Output of a DFT surrogate for possibly hypothetical materials:

ML-r²SCAN+rVV10 gives zinc mercury telluride (Zn₂HgTe₃) in P3, trigonal a hole effective mass of 0.54 mₑ.

ML-r²SCAN+rVV10 gives IrI2Cl in C2/m a hole effective mass of 1.49 mₑ.

ML-DFT (r2SCAN) predicts that barium cobalt nitride (Ba₆CoN₅) in P6₃/mcm, hexagonal has a hole effective mass of 3.14 mₑ.

an ML model of a calculation of effective masses (r²SCAN on HSE06's structure, without spin-orbit coupling) predicts that TiGeO₄ in I4₁/a, tetragonal has an average effective mass of holes of 2.65 mₑ.

ML-r²SCAN+rVV10 predicts that tin fluoride (SnF₃) in C2/m, monoclinic has a hole effective mass of 2.10 mₑ.

ML-DFT (r2SCAN) predicts that Nd₇O₅(SeO₃)₄Br₃ in P1̄, triclinic has a hole effective mass of 5.0 mₑ.

ML-r²SCAN+rVV10 predicts that sodium lithium calcium bromide (Na₂LiCaBr₅) in Cmc2₁, orthorhombic has a hole effective mass of 2.80 mₑ.

ML-r²SCAN+rVV10 gives Rb₃NbSnTe₂S₃ in P4̄2₁c, tetragonal a hole effective mass of 1.55 mₑ.

ML-r²SCAN+rVV10 predicts that C5H4CuN3S in Pnma has a hole effective mass of 4.1 mₑ.

ML-r²SCAN+rVV10 gives SrSbS₂F in P1̄, triclinic a hole effective mass of 1.97 mₑ.

ML-DFT (r2SCAN) predicts that RbH₃V₂S₆ in P2₁/c, monoclinic has a hole effective mass of 6.9 mₑ.

ML-r²SCAN+rVV10 predicts that TlK3Ga2Cl6 in C2/m has a hole effective mass of 3.8 mₑ.

ML-r²SCAN+rVV10 gives potassium calcium copper bromide (K₂CaCuBr₅) in Cmc2₁, orthorhombic a hole effective mass of 4.8 mₑ.

ML-DFT (r2SCAN) predicts that barium zirconium tantalum oxide (Ba₈Zr₃Ta₄O₂₄) in Cmmm, orthorhombic has a hole effective mass of 3.12 mₑ.

ML-r²SCAN+rVV10 predicts that Ba₂C₂Te in C2/m, monoclinic has a hole effective mass of 1.10 mₑ.

ML-r²SCAN+rVV10 gives Na2PtF4 in I4/mmm a hole effective mass of 5.3 mₑ.

ML-DFT (r2SCAN) gives barium yttrium silver fluoride (BaYAgF₆) in P3̄1c, trigonal a hole effective mass of 23.9 mₑ.

ML-DFT (r2SCAN) predicts that LiScP₂O₇ in P2₁, monoclinic has a hole effective mass of 6.9 mₑ.

ML-r²SCAN+rVV10, without spin-orbit coupling, averaged at 300 K, over all directions predicts that Hf₃TeS₅ in P31m, trigonal has an average effective mass of holes of 0.55 mₑ.

ML-r²SCAN+rVV10 predicts that VAu₂O₃F₉ in C2/m, monoclinic has a hole effective mass of 7.3 mₑ.

ML-DFT (r2SCAN) gives radium platinum niobium oxide (RaPtNb₂O₈) in P3̄m1, trigonal a hole effective mass of 2.83 mₑ.

ML-r²SCAN+rVV10 predicts that Ge₆H₁₅SeSb in P31c, trigonal has a hole effective mass of 1.98 mₑ.

ML-r²SCAN+rVV10 predicts that the Ba-V-Bi compound Ba₂VBi₂ in Ibam, orthorhombic has a hole effective mass of 2.08 mₑ.

ML-DFT (r2SCAN) gives RbSeO₃Cl in P1̄, triclinic a hole effective mass of 10.6 mₑ.